Surrogate-model predictions

* HfO2 [Pca21], one Si atom in place of a host Hf atom directly beside the Mn interstitial: estimated HSE06 (remark: shallow levels aren't counted) E(-1/-2) − E_VBM 5.22 eV